Estimated by a model fitted to DFT

Compound & Symmetry & System & Theory & Remark & Result \\
\hline
bixbyite In2O3 & Ia-3 & nearest-neighbor pair of a Cl atom at an interstitial site and substitutional S on the O sublattice & surrogate HSE06 & - & reaction energy gain for S_O(+4) + Cl_i(+1) → S_O–Cl_i(+5) -0.89 eV \\
hexagonal BN & - & Re-on-B substitution in the first coordination shell of Si on the B sublattice & ML-predicted HSE06 & - & complex binding energy for total charge +3 -1.62 eV \\
bixbyite Y2O3 & - & nearest-neighbor pair of Zn in place of one Y atom and In at an Y site & ML-HSE06 & shallow levels aren't counted & position of the -1/-3 level above the VBM 5.33 eV \\
SiGe, ordered as zinc blende (the real alloy is random) & - & N on Si's site next to interstitial Co & surrogate HSE06 & - & binding energy for all-neutral constituents 1.49 eV \\